About these data: all values are estimated by a machine-learned model of the named method and are neither calculated nor measured. Some random noise has been added.

Applied to Te at a site normally held by Ge where LaGe meets Ge(110) (remark: an idealized interface), ML-estimated r2SCAN gives the segregation energy per atom (most stable interface position minus a position inside the semiconductor) as about -2.8 eV.
The ML-estimated r2SCAN data give the segregation energy per atom (most stable interface position minus a position inside the semiconductor) for an extra N atom between lattice sites at the boundary between Ge(111) and a film of C49-TiSi2 (C49) (remark: an idealized interface) as about -3.4 eV.
Q: What is the ML-estimated r2SCAN bulk-to-interface transfer energy (dopant energy at the best interface site minus that in the semiconductor) for Ag at an interstitial site placed at the IrGe (MnP type)-on-Ge(110) interface (remark: an idealized interface)? A: -2.0 eV.
Method: ML-estimated r2SCAN; property: interfacial segregation energy (energy at the preferred interface site, taking the semiconductor interior as zero); structure: a single As atom replacing Si at the Si(110) face beneath a layer of Zr3Au (remark: an idealized interface); value: -0.85 eV.
For the segregation energy per atom (most stable interface position minus a position inside the semiconductor) of S on a host lattice site at the interface that SiGe(110) forms with WSi2 (remark: an idealized interface), ML-estimated r2SCAN yields -2.7 eV.
In the case of the In-on-Si substitution sitting between the Li film and the Si(111) surface (remark: an idealized interface), the best-site segregation energy (interface minus semiconductor interior) from ML-estimated r2SCAN is about -1.8 eV.
Modelling Cu at an interstitial site at the Si(001) face beneath a layer of Lu5Si3 (remark: an idealized interface) with ML-estimated r2SCAN, one finds that the minimum segregation energy (interface minus semiconductor interior, at the most favourable site) is -1.7 eV.
The segregation energy (final minus initial energy as the dopant leaves the semiconductor interior for the best interface site) obtained with ML-estimated r2SCAN for the YIn3 (relaxed from COD 1539399)/Si(110) interface with an interstitial Sc atom (remark: an idealized interface) is -2.44 eV.
In ML-estimated r2SCAN, the interfacial dopant segregation energy associated with one Ni atom in an interstitial position at the boundary between Si(001) and a film of amorphous Al2Ti2O7 (remark: an idealized interface; a learned potential made the glass) is -0.25 eV.
The ML-estimated r2SCAN result for the dopant segregation energy of an extra Li atom between lattice sites at the interface that Si(110) forms with ScAg (remark: an idealized interface) is about 0.0 eV.
With ML-estimated r2SCAN, the segregation energy (minimum dopant energy over interface sites minus its energy within the semiconductor) for a substitutional B atom at the interface of Pd (fcc) on Si(001) (remark: an idealized interface) is -1.37 eV.
Method: ML-estimated r2SCAN; property: segregation energy (best interface site versus semiconductor bulk, negative values favour pile-up); structure: the Ta/Ge(001) interface with interstitial Sc (remark: an idealized interface); value: -1.75 eV.
What does ML-estimated r2SCAN give for the bulk-to-interface transfer energy (dopant energy at the best interface site minus that in the semiconductor) of the TaSi2/Ge(110) interface with interstitial Al (remark: an idealized interface)? -2.4 eV.
Checked the ML-estimated r2SCAN interfacial segregation energy (energy at the preferred interface site, taking the semiconductor interior as zero) for an extra Hf atom between lattice sites in the interfacial region of ZrAs/Si(111) (remark: an idealized interface) and got -0.8 eV.
When the S_Si substitutional defect placed at the PdGa5-on-Si(001) interface (remark: an idealized interface) is treated with ML-estimated r2SCAN, the segregation energy (energy change on moving the dopant from inside the semiconductor to its most stable interface site) is -2.50 eV.
The ML-estimated r2SCAN result for the segregation energy (negative when the best interface site is more stable than a site inside the semiconductor) of Cl at an interstitial site in the interfacial region of Ni3Ge/Ge(110) (remark: an idealized interface) is about -2.59 eV.
Within the ML-estimated r2SCAN approximation, the segregation energy (best interface site versus semiconductor bulk, negative values favour pile-up) for interstitial N at the junction of amorphous CaO and Si(001) (remark: an idealized interface; a learned potential made the glass) takes the value -1.0 eV.
